Output of a DFT surrogate for known or invented materials (not first-principles results):

amorphous Ta60Sr24Ti10Mg6 oxide / ML-r2SCAN (remark: a learned potential made the glass) / static dielectric constant: 17.1
melt-quenched amorphous SnO2-Ga2O3-In2O3 (molar ratio 75.8:16.1:8.1) / ML-r2SCAN (remark: a learned potential made the glass) / static dielectric constant: 14.2